Estimates, from a fitted model

Table. ML-estimated transverse sound velocity [km/s].
Zr1.12Ir0.98In0.09Sb0.81, 2.36
Al2Ca3Sb4, 2.44
Rh5SiGa2, 2.77
Li2.94K0.06AsSe4, 1.60
Rb2Ga0.1Ge0.9Hf3, 1.62
tetragonal Ni2GaZr2O (I-42d, No. 122), 3.15
Cr2Mg3Ge3O12, 4.09
Ho3Eu13O24, 2.80